Rough figures, taken from calculations and perturbed at random

With approximate HSE06, we obtain for the Ca_Ga-F_i pair in wurtzite GaN (remark: Ca_Ga–F_i(+1) can rearrange into a lower defect; Ca_Ga–F_i can rearrange into a lower defect; F_i can rearrange into a lower defect) a binding energy (positive if they attract) (Ca_Ga(0) + F_i(+1) → Ca_Ga–F_i(+1)) of 1.29 eV.
Calculations on Y on the Hf site beside W replacing a Hf atom in monoclinic HfO2 [P21/c] with approximate HSE06 yield a binding energy associated with W_Hf(-1) + Y_Hf(-1) → W_Hf–Y_Hf(-2) of -0.58 eV.